Bi2Mo5O18 in C2 was studied in ML-HSE, where its static k value equals 23.4.

Within ML-r²SCAN, a dilute Ag solute in Pt in Fm-3m is found to have an impurity solution energy relative to its pure element of 0.06 eV.

Within ML-r²SCAN, amorphous SiO2/HfO2 with a mixed-oxide dipole layer (75% Ca, 25% Ga) (remark: a learned potential made the glass; this method failed a lab check; the HfO2 is largely crystalline) is found to have a ΔV_th of -0.661 V.

Within ML-r²SCAN with hybrid band edges, the interface between a-Sr0.9Al0.1O1.05 and GaN (remark: a learned potential made the glass; this method failed a lab check) is found to have a conduction band step from GaN to Sr0.9Al0.1O1.05 of 1.24 eV.

Within ML-r²SCAN, a-Co–P (74 at.% Co and 26 at.% P) (remark: a learned potential made the glass) is found to have a formation energy relative to the pure elements of -0.17 eV atom⁻¹.

Within ML-r²SCAN+rVV10, Cs2ThI8 in C2/m is found to have a bulk modulus K of 10.7 GPa.

Within ML-r²SCAN+rVV10 with HSE06 band edges, IrO2(110)/monolayer InSe (remark: this method failed a lab check) is found to have a barrier height Φ_Bn of 0.96 eV.

melt-quenched amorphous Si-La-O-N (cation ratio Si:La = 88:12, N/(N+O) = 0.28) was studied in ML-r²SCAN (remark: a learned potential made the glass), where its energy of formation (E_form) equals -2.41 eV atom⁻¹.

Within ML-r²SCAN, GaCuSiPS4 in I-4 is found to have an ε_∞ (r2SCAN) of 6.85.

trigonal La2O2S(0001)/rhombohedral CuAlO2(01-12) was studied in ML-r²SCAN+rVV10 with HSE06 band edges, where its valence band step from CuAlO2 to La2O2S equals -0.76 eV.

Within ML-r²SCAN+rVV10, Sc5Pd4P6 in P-3m1 is found to have a shear modulus μ of 51 GPa.

a Si1−xGex (x = 0.65625)/Si1−xSnx (x = 0.03125) heterostructure, pseudomorphic on Si(110) was studied in ML-HSE06 + SOC (remark: this method failed a lab check), where its valence band step from Si0.96875Sn0.03125 to Si0.34375Ge0.65625 equals 0.57 eV.

Within ML-r²SCAN, Y6Sc2Al in P-62m is found to have a predicted E_gap of 0.00 eV.

Ta on As's site in AlAs in F-43m was studied in ML-r²SCAN with HSE06 band edges (remark: further charges may be stable), where its transition level ε(0/1+) measured from the VBM equals 0.66 eV.

A Ni_Ga center in CuGa2AsS2 in I-4m2 (optimal growth conditions for forming the defect) was studied in ML-r²SCAN with HSE06 band edges (remark: further charges may be stable), where its formation energy for E_F in the middle of the band gap equals 0.98 eV.

Cr4SAlC2 in P-6m2 was studied in ML-r²SCAN, where its predicted E_gap equals 0.00 eV.